## WZr on a-HfO₂
ML-r2SCAN results
remark: a learned potential made the glass
unrelaxed work of separation: 3.3 J/m²

## Ti4SiO4Se6 (I-4)
ML-r2SCAN results
bulk modulus: 44 GPa

## 91.3SiO₂-6Al₂O₃-2.7Sc₂O₃ glass (mol%)
an ML model of a learned potential results
density: 2.3 g/cm³

## orthorhombic Ag₂AlF₆ (No. 48)
ML-r2SCAN results
remark: without LO-TO splitting
highest zone-center phonon frequency: 615 cm⁻¹

## CaHf on a-HfO₂, with 4.5 O/nm² at the interface
ML-r2SCAN results
remark: a learned potential made the glass; this method failed a lab check
effective work function: 3.3 eV

## orthorhombic ScGaO₃ (No. 62)
ML-r2SCAN results
mean electron effective mass: 1.6 electron masses

## cubic NdRhAg (No. 216)
ML-r²SCAN+rVV10 results
remark: without LO-TO splitting
highest zone-center phonon frequency: 155 cm⁻¹

## PbLaCuS3 (Pnma), (101) surface, from the bulk band edges
ML-HSE06 results
ionization potential: 5.6 eV

## tetragonal TiNi₄As₂(101) surface (No. 136)
ML-r2SCAN results
work function: 4.5 eV

## MnTe(101̄0) covered by rhombohedral MoS₂(0001)
ML-r²SCAN+rVV10 results
remark: this method failed a lab check
work of separation: 0.2 J/m²

## c-BN(001)/V interface
ML-r²SCAN with HSE06 band edges results
remark: this method failed a lab check
electron barrier: 3.0 eV

## orthorhombic LaZnSiSb (No. 63)
ML-r2SCAN results
resistivity at 300 K: 35 μΩ cm

## Mg2Ge3O8 (C2/m), Ho on Mg's site
ML-DD-RSH-CAM results
remark: further charges may be stable; 4f levels left out
transition level above valence band (0/-1): 7.0 eV

## Rb3AsI (C2/m), (101) surface
ML-r²SCAN+rVV10 results
ionization potential: 2.1 eV

## tetragonal Ba₄BeTe₅ (No. 79)
ML-r²SCAN+rVV10 results
mean electron effective mass: 0.5 electron masses

## orthorhombic Ta₄Mo₃Rh(001) surface (No. 47)
ML-r2SCAN results
surface energy: 2.7 J/m²

## triclinic Ti₈SnPb₃O₂₄ (No. 1), at 300 K
ML-r2SCAN results
isotopically pure lattice thermal conductivity: 3.1 W/(m K)

## P2/c Lu2WO6(100) on Fm-3m Rb2S(111)
ML-r²SCAN+rVV10 with HSE06 band edges results
valence offset (film less substrate): -2.1 eV

## tetragonal SrMg₂RhGe (No. 123)
ML-r2SCAN results
bulk modulus: 63 GPa

## rhombohedral HfMg₃VTe₃S₃(0001) surface (No. 166)
ML-r²SCAN+rVV10 results
surface energy: 0.5 J/m²

## amorphous La22As11Se67
ML-r²SCAN with HSE06's shift results
remark: a learned potential made the glass; this method failed a lab check
estimated Tauc gap: 1.9 eV

## orthorhombic RbLuBeS₃(010) surface (No. 63)
ML-r2SCAN results
surface energy: 0.3 J/m²

## Be2Ge3O8 (P2/m), (110) surface
ML-r2SCAN results
surface energy: 1.1 J/m²

## orthorhombic Ag₂ZnGeTe₂S₂(010) surface (No. 31)
ML-r2SCAN results
surface energy: 0.2 J/m²

## amorphous Zr67Ta24Al9 oxide
ML-r²SCAN+rVV10 results
remark: a learned potential made the glass
density: 6.1 g/cm³

## tetragonal AgLiZnSnSe₄ (No. 82), vacancy on the Li sublattice (V_{Li})
ML-HSE06 results
remark: further charges may be stable
transition level above valence band (0/-1): 0.1 eV

## junction between CaSnO₃ and Ba₀.₅Sr₀.₅Zr₀.₇₅Sn₀.₂₅O₃, (001) orientation, at the in-plane lattice constant of BaSnO₃
an ML model of a dielectric-dependent hybrid + SOC results
remark: this method failed a lab check
electron barrier from the first layer into the second: 1.9 eV

## TiO₂(100) (rutile structure) covered by Ru(0001)
ML-r²SCAN+rVV10 with HSE06 band edges results
electron barrier: 0.5 eV

## junction between PbHf₀.₂₅Ti₀.₇₅O₃ and Sr₀.₅Pb₀.₅HfO₃, (001) orientation, at the in-plane lattice constant of SrSnO₃
an ML model of a dielectric-dependent hybrid + SOC results
remark: this method failed a lab check
hole barrier from the first layer into the second: 0.1 eV

## In4Ga32BiAs9P26 (P21), (10-1) surface, from the bulk band edges
ML-HSE06 results
ionization potential: 5.3 eV

## tetragonal Mn₂RhPt(100) surface (No. 139)
ML-r2SCAN results
work function: 4.4 eV

## tetragonal ZrTi₂Ga₅ (No. 127), neutral vacancy on the Ga sublattice (V_{Ga}), Ga-rich
ML-r²SCAN+rVV10 results
formation energy: 1.8 eV